Calculated results with some random noise added

We ran approximate HSE06 on an extra H atom between lattice sites immediately neighbouring a vacancy left by a missing La atom in rhombohedral LaAlO3 (remark: the host may rearrange around v_La–H_i(+1)) and found that its binding energy of the complex formed via v_La(0) + H_i(+1) → v_La–H_i(+1) is 1.58 eV.
When Ca on Al's site next to interstitial H in wurtzite AlN [P63mc] is calculated with approximate HSE06, the binding energy when E_F lies at mid-gap is 1.6 eV.
We ran approximate HSE06 on Cl at a site normally held by C directly beside Al occupying one Si site in 4H-SiC [P63mc] and found that its binding energy (positive if they attract) (Al_Si(-1) + Cl_C(+1) → Al_Si–Cl_C(0)) is 1.53 eV.
We ran approximate HSE06 on Zn on Ga's site next to a vacancy of Ga in wurtzite GaN (remark: Zn_Ga–v_Ga can rearrange into a lower defect) and found that its complex binding energy, Zn_Ga(-1) + v_Ga(-1) → Zn_Ga–v_Ga(-2) is 0.51 eV.
When substitutional Si on the Hf site and Ta on the Hf sublattice side by side in monoclinic HfO2 is calculated with approximate HSE06 (remark: some electrons of Si_Hf–Ta_Hf(-2) may be the host's own; some electrons of Si_Hf(-2) may be the host's own), the binding energy (positive if they attract) (Si_Hf(-2) + Ta_Hf(0) → Si_Hf–Ta_Hf(-2)) is -0.32 eV.
When a complex of Ca at a Zr site and a missing O atom in monoclinic ZrO2 [P21/c] is calculated with approximate HSE06, the equilibrium binding energy at the conduction band's bottom is -0.06 eV.
We ran approximate HSE06 on the Al_Ga-Al_Ga complex in β-Ga2O3 and found that its energy released by the reaction Al_Ga(0) + Al_Ga(0) → Al_Ga–Al_Ga(0) is 0.19 eV.
We ran approximate HSE06 on an extra, interstitial Cr atom beside Ga replacing a Si atom in silicon and found that its binding energy (positive if they attract) (Fermi level at mid-gap) is 0.39 eV.
We ran approximate HSE06 on a vacancy on the Al sublattice in the first coordination shell of one La atom in place of a host Al atom in corundum (Al2O3) (remark: La_Al–v_Al(0) can rearrange into a lower defect; the host may rearrange around La_Al–v_Al(0); La_Al–v_Al can rearrange into a lower defect; v_Al can rearrange into a lower defect) and found that its association energy for La_Al(0) + v_Al(0) → La_Al–v_Al(0) is 2.23 eV.
We ran approximate HSE06 on P on Si's site next to a vacancy of Ge in SiGe, ordered as zinc blende (the real alloy is random) (remark: P_Si–v_Ge(-1) can rearrange into a lower defect; P_Si(+1) can rearrange into a lower defect; v_Ge(-2) can rearrange into a lower defect) and found that its energy released by the reaction P_Si(+1) + v_Ge(-2) → P_Si–v_Ge(-1) is 1.31 eV.
When one Mg atom in place of a host Hf atom with substitutional Si on the Hf site as its nearest neighbour in HfZrO4 [Pc] (an ordered alloy) is calculated with approximate HSE06, the binding energy of the -2 complex is 0.32 eV.
When Be on In's site next to P on In's site in zinc-blende InP is calculated with approximate HSE06, the complex binding energy, Be_In(-1) + P_In(+1) → Be_In–P_In(0) is 0.31 eV.